Estimated by a model fitted to DFT

orthorhombic ZrSi2(010) on monoclinic CuAl(001) by ML-r²SCAN+rVV10 → separation work 3.1 J/m2
P63/mmc Er(10-10) on I-4 Ti3Ge(101) by ML-r²SCAN+rVV10 → separation work 2.88 J/m2